ML estimates for known or invented materials

We ran ML-r²SCAN+rVV10 with HSE06 band edges on KZnF$_3$(110)/Na$_3$AgO$_2$(110) and found that its valence offset (film less substrate) is -4.3 eV.
When O migration by the vacancy mechanism in Cs4Sb2O5 in Cm (charge: -2, path: the easiest) is calculated with ML-r²SCAN on a learned potential's paths, the migration barrier is 0.6 eV.
We ran ML-r²SCAN+rVV10 with HSE06 band edges on Sc on Ag's site in AgIn2PTe2 in I-4m2 (in the growth that favours it most) (remark: further charges may be stable) and found that its formation energy with Fermi level in mid gap is 1.5 eV.
When non-crystalline AsS (atomic ratio As:S = 46:54) is calculated with ML-r²SCAN+rVV10 (remark: a learned potential made the glass), the Young's modulus is 15 GPa.
We ran ML-r²SCAN on the crystalline Mo$_3$NbC$_4$/HfO$_2$ interface, with 7 O/nm² at the interface (remark: a learned potential made the glass) and found that its unrelaxed work of separation is 2.6 J/m².
We ran ML-r²SCAN on a (001) slab of In1 Ni2 Sn1 in Pmm2 and found that its adsorption energy of CH3 by r2SCAN is 0.6 eV.
We ran ML-r²SCAN on a (111) slab of Ca1 F2 in Fm$\bar{3}$m (from the bulk band edges) and found that its ionization potential is 8.7 eV.
When Mn14Sb3AsS20 in C2/m is calculated with ML-r²SCAN and r²SCAN+rVV10, the electronic permittivity is 10.